Li2CuSb [F-43m], Cu and Sb on each other's sites, charge: 0 by ML-DFT (r2SCAN) => energy cost of swapping two nearby atoms 3.04 eV
Sc₆Zn₇ [R3̄m], Zn/Sc site exchange, charge: 0 by ML-DFT (r2SCAN) => energy cost of swapping two nearby atoms 1.32 eV
VPd3 [I4/mmm], V and Pd on each other's sites, charge: 0 by ML-DFT (r2SCAN) => energy cost of swapping two nearby atoms 0.76 eV
C₁₀H₈N₁₂O₂Zn₂ [C2/c], H/Zn site exchange, charge: 0 by ML-DFT (r2SCAN) => energy cost of swapping two nearby atoms 1.56 eV
SrTeO3 [Pnma], Te and Sr on each other's sites, charge: 0 by ML-DFT (r2SCAN) => energy cost of swapping two nearby atoms 3.19 eV
TlPd₂Te₃ [P3̄m1], Pd/Tl site exchange, charge: 0 by ML-DFT (r2SCAN) => energy cost of swapping two nearby atoms 1.90 eV
Ti₁₁B₁₈As₃ [P1], As/B site exchange, charge: 0 by ML-DFT (r2SCAN) => energy cost of swapping two nearby atoms 3.95 eV
BaRuF₆ [P1̄], Ru/Ba site exchange, charge: 0 by ML-DFT (r2SCAN) => energy cost of swapping two nearby atoms 4.88 eV
C8H7CoNO5 [P-1], H and N on each other's sites, charge: 0 by ML-r²SCAN+rVV10 => energy cost of swapping two nearby atoms 1.57 eV
Cu₃UO₆ [Pa3̄], Cu/U site exchange, charge: 0 by ML-DFT (r2SCAN) => energy cost of swapping two nearby atoms 3.35 eV
Pm2Pd3RuSn4 [P-4m2], Pd and Ru on each other's sites, charge: 0 by ML-DFT (r2SCAN) => energy cost of swapping two nearby atoms -0.03 eV
Sc₃AlC [Pm3̄m], Al/Sc site exchange, charge: 0 by ML-DFT (r2SCAN) => energy cost of swapping two nearby atoms 4.53 eV
Mg₆InSi₂Ir [Pmn2₁], Si/Ir site exchange, charge: 0 by ML-DFT (r2SCAN) => energy cost of swapping two nearby atoms 0.93 eV
Y₄SiB₃ [I4/mmm], Si/Y site exchange, charge: 0 by ML-DFT (r2SCAN) => energy cost of swapping two nearby atoms 4.03 eV
NbCrSb [Pnma], Cr/Nb site exchange, charge: 0 by ML-DFT (r2SCAN) => energy cost of swapping two nearby atoms 1.03 eV
AlSb₃As₁₀S₂₁ [P1], As/Sb site exchange, charge: 0 by ML-r²SCAN+rVV10 => energy cost of swapping two nearby atoms 0.01 eV
YNi₉In₂ [R3̄m], In/Y site exchange, charge: 0 by ML-DFT (r2SCAN) => energy cost of swapping two nearby atoms 0.79 eV
Hf4C2Se [R-3m], C and Hf on each other's sites, charge: 0 by ML-DFT (r2SCAN) => energy cost of swapping two nearby atoms 11.17 eV
YSi₂ [P4/mmm], Y/Si site exchange, charge: 0 by ML-DFT (r2SCAN) => energy cost of swapping two nearby atoms 3.24 eV
Zr₃SiC [Cmcm], Si/Zr site exchange, charge: 0 by ML-DFT (r2SCAN) => energy cost of swapping two nearby atoms 5.21 eV
CaRu₄Ag₆ [I4̄2m], Ru/Ag site exchange, charge: 0 by ML-DFT (r2SCAN) => energy cost of swapping two nearby atoms 0.79 eV
MoPd₆Al [P4/mmm], Mo/Pd site exchange, charge: 0 by ML-DFT (r2SCAN) => energy cost of swapping two nearby atoms 0.81 eV
Sr2MgZn5 [Cmcm], Mg and Zn on each other's sites, charge: 0 by ML-DFT (r2SCAN) => energy cost of swapping two nearby atoms -0.06 eV
CoSc₂S₄ [Imma], Co/Sc site exchange, charge: 0 by ML-DFT (r2SCAN) => energy cost of swapping two nearby atoms 0.88 eV